Output of a DFT surrogate for possibly hypothetical materials

formula, symmetry, case, theory, remark, result
"a-ZrO2–largely disordered Sn3Mo interface, interfacial oxygen 4.5 nm⁻²", -, -, ML-r2SCAN, a learned potential made the glass; this method failed a lab check, effective work function 4.43 eV
NaBaAgSiO4, P-421m, -, ML-r2SCAN, -, shear modulus of elasticity 34.1 GPa
Mo5SnO8, P21/c, (0 1 0) slab, ML-r2SCAN, -, surface formation energy 0.85 J/m2
P4/mmm TiAl(110) on P4/nmm WO3(001), -, -, ML-r2SCAN+rVV10, this method failed a lab check, ideal work of separation 2.23 J/m2
Co6Nb2B, Fm-3m, -, ML-r2SCAN, -, formation energy from the elements -0.14 eV/atom
Y5S4, R-3m, -, ML-r2SCAN, -, predicted electronic band gap 0.00 eV
"LaMg(110) on top of calcium oxide (100), lattice match 2", -, -, ML-r2SCAN+rVV10 with HSE06 band edges, this method failed a lab check, E_c − E_F at the interface 1.14 eV
Ca2PI, Pna21, temperature: 300, ML-r2SCAN+rVV10, -, direction-averaged phonon thermal conductivity of the isotopically pure crystal at 300 K from the Boltzmann transport equation with r2SCAN 1.13 W m⁻¹ K⁻¹
Sr2Au3Ag4, P-62m, -, ML-r2SCAN, -, shear modulus of elasticity 22.1 GPa
Sc2InBRh4, R-3m, -, ML-r2SCAN, -, formation energy from the elements -0.88 eV/atom
Sr(OH)Cl·4H2O, P-1, -, ML-r2SCAN and r2SCAN+rVV10, -, static dielectric constant ε_0 6.32
Zr2Ti2VAsO2, Pca21, (100) surface, ML-r2SCAN, -, work function Φ 3.51 eV